Estimates, from a fitted model

# ML-estimated high-frequency dielectric constant; ML-estimated formation enthalpy [eV atom⁻¹]
Co2PtO4: 5.9 -1.08
C3S43: 4.47 0.08
GeS0.76O0.24: 8.9 -0.54
Ag2S3: 7.1 -0.08
ClBr: 4.34 -0.12
CeDyNb2S8: 9.2 -1.58
Ho2O9SiTi2: 4.24 -3.53
K6MgS4: 3.22 -1.42
In0.204Bi0.816S2 (P-3m1): 11.4 -0.34
Er2Zr2O7: 4.18 -3.84
Sb1.92In0.08Se3 (C2/m): 16.7 -0.27
CsSi3: 9.4 -0.10
K6Zn3H14Pd: 3.03 -0.27
EuCd2Sb1.9Bi0.1: 17.0 -0.58
Ba2Cu2Fe12O22: 5.5 -1.82
Ca3NbAlSb2O12: 3.70 -2.78
Nd3Si6N11: 5.0 -1.48
CsCeV2O7: 3.37 -2.86
Ba2SrSb2Se8: 7.2 -1.19
TiTeO: 10.6 -1.96
AlAs12Ga3In9P: 11.1 -0.34
LuNbS4 (P2/c): 8.5 -1.51
Cu0.09Li0.91GaO2: 3.04 -2.25
Se0.66Te0.34: 14.0 -0.03
MgAs2: 8.7 -0.41
Rb6Al4O9: 2.62 -2.69
HfS0.5Se1.5: 8.3 -1.56
KGaS2: 4.07 -1.26
AsH5: 2.85 0.14
Sr3BeAl6O13: 2.64 -3.42
Si3(YO3)4: 3.15 -3.67
RbBa2Nb5SO18: 4.14 -2.79